compound; method; remark; Young's modulus [GPa]
melt-quenched amorphous silicon calcium oxynitride (Si0.87Ca0.13O0.712N0.772); ML-r2SCAN+rVV10; a learned potential made the glass; 145